Estimated by a model fitted to DFT

We ran ML-HSE06 on a hafnium divacancy (V_Hf–V_Hf) in m-hafnium oxide and found that its E_bind (energy released on pairing) for EF at midgap is -1.72 eV.